(111)-oriented Bi₁₂SnO₂₀ surface (I23), from the bulk band edges
functional: ML-r2SCAN meta-GGA
ionization energy: 5.68 eV

(201)-oriented Ba₄OS₃ surface (C2/m), from the bulk band edges
functional: ML-HSE06 hybrid DFT
ionization energy: 4.69 eV